Within ML-r2SCAN+rVV10 with HSE06 band edges, a cubic LaMg(110)/monoclinic gallium telluride (20-1) Schottky contact (remark: this method failed a lab check) is found to have an electron barrier of 0.89 eV.